Estimates for ideal, clean interfaces

surrogate r2SCAN+rVV10 gives Pm-3m TmAu(100) on I4/mcm Fe2B(101) a work of separation of 3.38 J/m².
surrogate r2SCAN+rVV10 gives I-4 Ni3P(110) on P63/mmc Cd(0001) a work of separation of 1.73 J/m².
surrogate r2SCAN+rVV10 predicts that P6/mmm NbAu2(11-20) on Pbca PdSe2(001) (remark: this method failed a lab check: work of separation) has a work of separation of 1.73 J/m².
surrogate r2SCAN+rVV10 predicts that RuAl(110) on top of Li2SiO3(100) (remark: this method failed a lab check: a work of adhesion's change between two substrates) has a work of separation of 0.67 J/m².
surrogate r2SCAN+rVV10 gives cubic Ca2Ta2O7(110) deposited on cubic BaSnO3(110) a work of separation of 1.2 J/m².
surrogate r2SCAN+rVV10 gives tetragonal Ta2Si(112) deposited on cubic LaNi2(111) a work of separation of 3.36 J/m².
surrogate r2SCAN+rVV10 predicts that tetragonal IrO2(100) deposited on orthorhombic P(010) (remark: this method failed a lab check: work of separation) has a work of separation of 2.73 J/m².
surrogate r2SCAN+rVV10 predicts that AgMg(110) on top of Re-terminated ReB2(0001) (remark: this method has passed no lab check, and failed one on pairs that react) has a work of separation of 3.29 J/m².
surrogate r2SCAN+rVV10 predicts that tetragonal TiGa3(112) deposited on orthorhombic Pd2B(110) has a work of separation of 2.48 J/m².
surrogate r2SCAN+rVV10 gives hexagonal TiB2(10-12) deposited on orthorhombic Cu2ZnSiS4(010) (remark: this method failed a lab check: work of separation) a work of separation of 2.09 J/m².
surrogate r2SCAN+rVV10 gives orthorhombic W2C(010) deposited on tetragonal MnIr(101) a work of separation of 4.46 J/m².
surrogate r2SCAN+rVV10 gives hexagonal Sc5Ge3(10-10) deposited on hexagonal Pt2Si3(10-10) a work of separation of 3.06 J/m².
surrogate r2SCAN+rVV10 gives W(110) [Pm-3n] deposited on tetragonal Mo5Ge3(100) a work of separation of 3.92 J/m².
surrogate r2SCAN+rVV10 gives hexagonal Co(10-11) deposited on orthorhombic BaPd(010) a work of separation of 1.78 J/m².
surrogate r2SCAN+rVV10 predicts that cubic ZnS(100) deposited on cubic Cu3NbS4(100) has a work of separation of 1.11 J/m².
surrogate r2SCAN+rVV10 predicts that tetragonal Fe2B(101) deposited on hexagonal ZrTe(11-20) has a work of separation of 2.41 J/m².